1. Al(111)/HfN(001) stack: ML-r2SCAN+rVV10 (remark: this method failed a lab check) reversible work per unit area to separate the interface into two free surfaces 2.03 J/m2
2. Sn(100)/Zr-terminated SrZrO<sub>3</sub>(101) stack: ML-r2SCAN+rVV10 (remark: this method failed a lab check) reversible work per unit area to separate the interface into two free surfaces 0.70 J/m2
3. Co(0001)/MoSi-terminated Mo<sub>3</sub>Si(001) stack: ML-r2SCAN+rVV10 (remark: this method failed a lab check) reversible work per unit area to separate the interface into two free surfaces 4.10 J/m2
4. Tl(0001)/LaAlO<sub>3</sub>(11−20) stack: ML-r2SCAN+rVV10 (remark: this method failed a lab check) reversible work per unit area to separate the interface into two free surfaces 0.54 J/m2
5. Os(0001)/V-terminated V<sub>3</sub>Si(001) stack: ML-r2SCAN+rVV10 (remark: this method failed a lab check) reversible work per unit area to separate the interface into two free surfaces 5.20 J/m2
6. Pt<sub>3</sub>Sn(111)/Ta<sub>2</sub>B(101) stack: ML-r2SCAN+rVV10 (remark: this method failed a lab check) reversible work per unit area to separate the interface into two free surfaces 4.45 J/m2
7. Bi(0001)/LaInO<sub>3</sub>(010) stack: ML-r2SCAN+rVV10 (remark: this method failed a lab check) reversible work per unit area to separate the interface into two free surfaces 1.33 J/m2
8. Ir(111)/LaAlO<sub>3</sub>(10−10) stack: ML-r2SCAN+rVV10 (remark: this method failed a lab check) reversible work per unit area to separate the interface into two free surfaces 1.10 J/m2
9. Pd(111)/LaPO<sub>4</sub>(001) stack: ML-r2SCAN+rVV10 (remark: this method failed a lab check) reversible work per unit area to separate the interface into two free surfaces 0.86 J/m2
10. Zn(0001)/Cu<sub>2</sub>O(111) stack: ML-r2SCAN+rVV10 (remark: this method failed a lab check) reversible work per unit area to separate the interface into two free surfaces 1.28 J/m2
11. Ir(001)/W<sub>2</sub>C(111) stack: ML-r2SCAN+rVV10 (remark: this method failed a lab check) reversible work per unit area to separate the interface into two free surfaces 4.91 J/m2
12. Ni(001) on W2C(101) (ζ-Fe2N structure): ML-r2SCAN+rVV10 (remark: this method failed a lab check) reversible work per unit area to separate the interface into two free surfaces 4.49 J/m2